A fitted model's guesses for materials that may not exist (not first-principles results)

At the ML-PBEsol+U level, InO$_3$Ti [P3] shows a total (electronic + ionic) dielectric constant of 26.7.
According to ML-r2SCAN+rVV10, glassy tantalum aluminum silicon oxide (Ta$_{0.46}$Al$_{0.38}$Si$_{0.16}$O$_{2.04}$) (remark: a learned potential made the glass) has a Young's modulus E of 94 GPa.
According to ML-r2SCAN, amorphous SiO2/HfO2 with an oxide layer of 75% La and 25% Ra (remark: a learned potential made the glass; this method failed a lab check; the HfO2 is largely crystalline) has a shift in threshold voltage of -0.808 V.
According to ML-r2SCAN+rVV10 with HSE06 band edges, Cu(111) on B2O3(01−11) (trigonal boria structure) has a Schottky barrier height for electrons of 3.23 eV.
According to ML-r2SCAN+rVV10, amorphous Al65P23Ca12 oxide (remark: a learned potential made the glass) has a mass density of 2.87 g/cm3.
According to ML-r2SCAN with HSE06 band edges, the SiGe(001)/Au$_5$Sn interface (remark: this method failed a lab check) has a Schottky barrier height for electrons of 0.81 eV.
At the ML-r2SCAN+rVV10 level, BC$_7$N$_{24}$Zr$_{32}$(10$\bar{1}$0) [P$\bar{6}$2m] shows a workfunction of 3.10 eV.
At the ML-r2SCAN+rVV10 level, Er$_2$Pb$_5$S$_8$(100) [C2/m] shows a surface energy σ of 0.38 J/m^2.